Estimated by a model fitted to DFT

formula; case; method; result
crystalline InGaZnO4, with Ga and Zn ordered in rows; Ge_Ga-Hf_In pair; surrogate HSE06; binding energy for E_F pinned at the valence band's top -0.2 eV
wurtzite AlN; substitutional N on the Al sublattice paired with Sc replacing an Al atom; estimated HSE06; neutral complex dissociation energy 0.5 eV